Estimates for ideal, clean interfaces

film of silver aluminum sulfide (103) [I-42d] on Ba3P2O8(0001) [R-3m] by ML-r2SCAN+rVV10 → work of separation 0.52 J m⁻²